F on S's site in HfS3 (space group Cmcm) (in the growth that favours it most) was studied in ML-r2SCAN+rVV10 with HSE06 band edges (remark: further charges may be stable), where its defect formation energy at mid-gap equals 1.36 eV.
Within ML-r2SCAN with HSE06 band edges, Rh_{Zr} in Ba1 O3 Zr1 (space group No. 167) (defect formation energy minimized over growth conditions) (remark: further charges may be stable) is found to have a defect formation energy at mid-gap of 0.29 eV.
Ta_{In} in Bi1 In1 Se3 (space group No. 160) (defect formation energy minimized over growth conditions) was studied in ML-r2SCAN+rVV10 with HSE06 band edges (remark: further charges may be stable), where its defect formation energy at mid-gap equals 0.78 eV.
Within ML-r2SCAN with HSE06 band edges, Mg on Al's site in Al4SiO8 (space group C2/m) (in the growth that favours it most) (remark: further charges may be stable) is found to have a defect formation energy at mid-gap of -0.23 eV.
Within an ML model of the study of a defect (r2SCAN+rVV10, against HSE06's band edges, with one trapped carrier's self-interaction removed), Ge_{Te} in Ga1 I1 Te1 (space group No. 58) (remark: further charges may be stable) is found to have a ΔHf of the defect at EF = E_VBM + Eg/2 in its most favorable growth limit of 1.35 eV.
Within ML-r2SCAN+rVV10 with HSE06 band edges, V_{Sb} in Al2 Bi1 Sb1 (space group No. 122) (defect formation energy minimized over growth conditions) (remark: further charges may be stable) is found to have a defect formation energy at mid-gap of 2.88 eV.
Cd_{S} in Cd2 Ga1 Li1 S4 (space group No. 121) was studied in an ML model of the study of a defect (r2SCAN, against HSE06's band edges) (remark: further charges may be stable), where its ΔHf of the defect at EF = E_VBM + Eg/2 in its most favorable growth limit equals 1.95 eV.
Within ML-r2SCAN with HSE06 band edges, Feᵢ in Cl6 Fe2 O13 Si6 Zn1 (space group No. 14) (defect formation energy minimized over growth conditions) (remark: further charges may be stable) is found to have a defect formation energy at mid-gap of 1.70 eV.
Cu_{Mg} in Bi2 Mg1 Se4 (space group No. 166) (defect formation energy minimized over growth conditions) was studied in ML-r2SCAN+rVV10 with HSE06 band edges (remark: further charges may be stable), where its defect formation energy at mid-gap equals 0.22 eV.
Within ML-r2SCAN with HSE06 band edges, a vanadium antisite on the copper site in Cu3 Ga1 Se6 V2 (space group No. 5) (defect formation energy minimized over growth conditions) (remark: further charges may be stable) is found to have a defect formation energy at mid-gap of 1.16 eV.
Within ML-r2SCAN with HSE06 band edges, O_{F} in F2 Hg1 I2 Tl2 (space group No. 12) (defect formation energy minimized over growth conditions) (remark: further charges may be stable) is found to have a defect formation energy at mid-gap of 0.81 eV.
C_{S} in Ac1 S4 Ta1 (space group No. 141) (defect formation energy minimized over growth conditions) was studied in ML-r2SCAN+rVV10 with HSE06 band edges (remark: further charges may be stable), where its defect formation energy at mid-gap equals 4.47 eV.
N_{Se} in Cu1 Dy3 Ge1 Se7 (space group No. 173) (defect formation energy minimized over growth conditions) was studied in ML-r2SCAN with HSE06 band edges (remark: further charges may be stable), where its defect formation energy at mid-gap equals 2.24 eV.
Within an ML model of the study of a defect (r2SCAN+rVV10, against HSE06's band edges), Si_{Al} in Al1 As4 In3 (space group No. 215) (remark: further charges may be stable) is found to have a ΔHf of the defect at EF = E_VBM + Eg/2 in its most favorable growth limit of 0.16 eV.
Within ML-r2SCAN with HSE06 band edges, Al on Te's site in Sb2Te2Se5(TeSe3)2 (space group P21/c) (in the growth that favours it most) (remark: further charges may be stable) is found to have a defect formation energy at mid-gap of 0.69 eV.
Within an ML model of the study of a defect (r2SCAN, against HSE06's band edges, with one trapped carrier's self-interaction removed), Al_{Be} in Be4 Se1 Te3 (space group No. 115) (remark: further charges may be stable) is found to have a ΔHf of the defect at EF = E_VBM + Eg/2 in its most favorable growth limit of 0.56 eV.
Within ML-r2SCAN with HSE06 band edges, Li on Mg's site in MgSc2Se4 (space group Fd-3m) (in the growth that favours it most) (remark: further charges may be stable) is found to have a defect formation energy at mid-gap of 0.13 eV.
Within ML-r2SCAN+rVV10 with HSE06 band edges, S_{As} in As1 Ca3 Cl3 (space group No. 221) (defect formation energy minimized over growth conditions) (remark: further charges may be stable) is found to have a defect formation energy at mid-gap of -0.32 eV.
Within ML-r2SCAN with HSE06 band edges, N on S's site in Sr4Si2S7F2 (space group P21/c) (in the growth that favours it most) (remark: further charges may be stable) is found to have a defect formation energy at mid-gap of 1.80 eV.
N_{S} in Ga2 S3 (space group No. 9) was studied in an ML model of the study of a defect (r2SCAN, against HSE06's band edges, with one trapped carrier's self-interaction removed) (remark: further charges may be stable), where its ΔHf of the defect at EF = E_VBM + Eg/2 in its most favorable growth limit equals 1.45 eV.
Within an ML model of the study of a defect (r2SCAN+rVV10, against HSE06's band edges), O_{Se} in Cl2 Nb1 Se2 (space group No. 2) (remark: further charges may be stable) is found to have a ΔHf of the defect at EF = E_VBM + Eg/2 in its most favorable growth limit of 1.50 eV.
Within ML-r2SCAN with HSE06 band edges, F_{Se} in Be3 Se4 Zn1 (space group No. 215) (defect formation energy minimized over growth conditions) (remark: further charges may be stable) is found to have a defect formation energy at mid-gap of 2.13 eV.
Nb_{W} in As1 Na1 O9 W2 (space group No. 19) (defect formation energy minimized over growth conditions) was studied in ML-r2SCAN with HSE06 band edges (remark: further charges may be stable), where its defect formation energy at mid-gap equals 1.53 eV.
Within an ML model of the study of a defect (r2SCAN+rVV10, against HSE06's band edges, with one trapped carrier's self-interaction removed), Ni_{Mg} in Cd1 Mg2 S2 Se1 (space group No. 36) (remark: further charges may be stable) is found to have a ΔHf of the defect at EF = E_VBM + Eg/2 in its most favorable growth limit of 0.63 eV.